Estimated by a model fitted to DFT

| formula | method | remark | work of separation [J/m²] |
|---|---|---|---|
| Pm-3m Ti<sub>3</sub>AlC (100) grown on R3m InSe (0001) | surrogate r2SCAN+rVV10 | this method failed a lab check: work of separation | 1.67 |
| I4/mmm MoSi<sub>2</sub> (101) grown on P6<sub>2</sub>22 CrSi<sub>2</sub> (10-10) | surrogate r2SCAN+rVV10 | this method failed a lab check: work of separation | 3.52 |
| Ibam Ti<sub>6</sub>Ge<sub>5</sub> (011) grown on I4<sub>1</sub>/amd Mo<sub>2</sub>N (100) | surrogate r2SCAN+rVV10 | - | 3.54 |
| Pm-3m YZn(110) on P21/m Nb2Se3(10-1) | surrogate r2SCAN+rVV10 | - | 1.91 |